# Values estimated by a neural network for possibly hypothetical materials

Crystal  System  Method  ΔH_sol (elemental solute reference) [eV]
fcc Ni  single manganese impurity atom  ML-r2SCAN  -0.4